Estimated by a model fitted to DFT

- P-6m2 LiPd(0001) on P43212 ZnP2(001): ML-estimated r2SCAN+rVV10 (remark: this method failed a lab check: work of separation) W<sub>sep</sub> 1.64 J/m2